Estimates for ideal, clean interfaces

ML-r2SCAN+rVV10 run on Fm-3m Ag (110) deposited on Pa-3 PdAs2 (110) finished: work of separation = 1.84 J/m²
ML-r2SCAN+rVV10 run on I4/mcm Pt3Ge(101) on I4/mmm Sr2TiO4(001) (remark: this method failed a lab check: work of separation) finished: work of separation = 1.21 J/m²
ML-r2SCAN+rVV10 run on I4/mmm MoSi2 (101) deposited on R-3c LaAlO3 (11-20) (remark: this method failed a lab check: work of separation) finished: work of separation = 1.48 J/m²
ML-r2SCAN+rVV10 run on I4/mmm Ca4As2O(001) on P3121 Te(10-10) finished: work of separation = 0.78 J/m²
ML-r2SCAN+rVV10 run on F-43m GaN(111)A on F-43m SiC(111)B finished: work of separation = 7.54 J/m²
ML-r2SCAN+rVV10 run on Pnma Ni3B (001) deposited on Pnnm NiSb2 (010) finished: work of separation = 2.87 J/m²
ML-r2SCAN+rVV10 run on P42/mnm GeO2 (100) deposited on Pnma GeSe (100) finished: work of separation = 0.32 J/m²
ML-r2SCAN+rVV10 run on R-3m HgIn (10-14) deposited on Pnma SrCO3 (001) (remark: this method failed a lab check: work of separation) finished: work of separation = 0.48 J/m²
ML-r2SCAN+rVV10 run on Pm-3n Nb3Pt(110) on P-6m2 MoC(11-20) finished: work of separation = 4.8 J/m²
ML-r2SCAN+rVV10 run on Fm-3m HoN (100) deposited on Fd-3m Ge (111) finished: work of separation = 1.27 J/m²
ML-r2SCAN+rVV10 run on I4/mcm W5Si3 (100) deposited on Fm-3m NbC (100) finished: work of separation = 2.09 J/m²
ML-r2SCAN+rVV10 run on Im-3m Ta (111) deposited on Fm-3m SrF2 (110) (remark: this method failed a lab check: work of separation) finished: work of separation = 1.11 J/m²
ML-r2SCAN+rVV10 run on P4/mmm MnIr (110) deposited on P63/mmc Hf2S (10-12) finished: work of separation = 3.98 J/m²
ML-r2SCAN+rVV10 run on Zr (0001)/InTaO4 (010) stack (remark: this method failed a lab check: a work of adhesion's change between two substrates) finished: work of separation = 3.21 J/m²
ML-r2SCAN+rVV10 run on Pbcn Mo2C (101) deposited on P-421m BaS3 (100) (remark: this method failed a lab check: work of separation) finished: work of separation = 2.49 J/m²
ML-r2SCAN+rVV10 run on Fm-3m Al (111) deposited on Pm-3m ThTe (110) finished: work of separation = 1.58 J/m²
ML-r2SCAN+rVV10 run on Fm-3m CoSi2 (111) deposited on P63mc ZnS (0001)B (remark: this method failed a lab check: work of separation) finished: work of separation = 0.96 J/m²
ML-r2SCAN+rVV10 run on Pm-3m NdCd (100) deposited on Pm-3m YZn (110) finished: work of separation = 1.96 J/m²
ML-r2SCAN+rVV10 run on R3m GeTe (11-20) deposited on F-43m InAs (110) finished: work of separation = 0.8 J/m²
ML-r2SCAN+rVV10 run on I4/mmm La2BiO2 (101) deposited on P-3m1 Ag2F (01-11) finished: work of separation = 1.96 J/m²
ML-r2SCAN+rVV10 run on P63/mmc Ru (0001) deposited on P-3c1 Mg4Nb2O9 (0001) (remark: this method failed a lab check: work of separation) finished: work of separation = 0.78 J/m²
ML-r2SCAN+rVV10 run on P63/mmc VP (10-10) deposited on Pm-3m TbHg (111) finished: work of separation = 2.55 J/m²
ML-r2SCAN+rVV10 run on I-42d AgAlTe2 (110) deposited on F-43m ScNiSb (110) finished: work of separation = 1.61 J/m²
ML-r2SCAN+rVV10 run on I41/a BaMoO4 (101) deposited on P-43m Cu3VS4 (100) finished: work of separation = 0.75 J/m²
ML-r2SCAN+rVV10 run on Cmcm HfSi2 (010) deposited on P42/nmc ZrO2 (001) (remark: this method failed a lab check: work of separation) finished: work of separation = 2.51 J/m²
ML-r2SCAN+rVV10 run on P21/m ZrTe3(10-1) on Fm-3m CaF2(110) (remark: this method failed a lab check: work of separation) finished: work of separation = 0.33 J/m²
ML-r2SCAN+rVV10 run on P63/mmc MoSe2(0001) on R-3m Ba3P2O8(0001) finished: work of separation = 0.3 J/m²
ML-r2SCAN+rVV10 run on Pm-3m Ti3AlN (110) deposited on P6/mmm YSi2 (10-10) finished: work of separation = 4.11 J/m²
ML-r2SCAN+rVV10 run on R-3m SrSn2As2 (0001) deposited on P-3m1 BaMg2Bi2 (0001) (remark: this method failed a lab check: work of separation) finished: work of separation = 0.45 J/m²
ML-r2SCAN+rVV10 run on Pm-3m Sr3BiN (110) deposited on Fd-3m C (100) finished: work of separation = 1.38 J/m²
ML-r2SCAN+rVV10 run on P63/mmc Ti2AlN(0001) on I-42d AgGaTe2(101) (remark: this method failed a lab check: work of separation) finished: work of separation = 2.86 J/m²
ML-r2SCAN+rVV10 run on Pm-3m TiIr3 (110) deposited on P6/mmm Li3N (10-10) (remark: this method failed a lab check: work of separation) finished: work of separation = 2.66 J/m²